ML-r2SCAN predicts that amorphous Fe-Nb-P-Zr (23 at.% Nb, 22 at.% P and 16 at.% Zr, balance Fe) (remark: a learned potential made the glass) has a material density of 7.12 g/cm3.
ML-r²SCAN+rVV10 gives amorphous Se-Si-Ge (38 at.% Si and 5 at.% Ge, balance Se) (remark: a learned potential made the glass) a material density of 3.36 g/cm3.
ML-r2SCAN predicts that amorphous Fe-Co-P-Ta (17 at.% Co, 9 at.% P and 8 at.% Ta, balance Fe) (remark: a learned potential made the glass) has a material density of 8.74 g/cm3.
ML-r2SCAN gives amorphous Co-Zr-W-B (18 at.% Zr, 15 at.% W and 15 at.% B, balance Co) (remark: a learned potential made the glass) a material density of 9.99 g/cm3.
ML-r2SCAN predicts that amorphous Fe-P-Mg (25 at.% P and 12 at.% Mg, balance Fe) (remark: a learned potential made the glass) has a material density of 6.01 g/cm3.
ML-r²SCAN+rVV10 gives amorphous tungsten lanthanum oxide (W₀.₅₅La₀.₄₅O₂.₃₂₅) (remark: a learned potential made the glass) a material density of 6.29 g/cm3.
ML-r²SCAN+rVV10 predicts that amorphous Mg₃₀Ta₇.₁Al₆.₇Si₃.₈O₂₆.₂N₂₆.₂ (remark: a learned potential made the glass) has a material density of 4.34 g/cm3.
ML-r²SCAN+rVV10 gives amorphous Hf₂₄.₈Mg₉.₉Si₃.₂Al₁.₆O₄₅.₄N₁₅.₁ (remark: a learned potential made the glass) a material density of 7.77 g/cm3.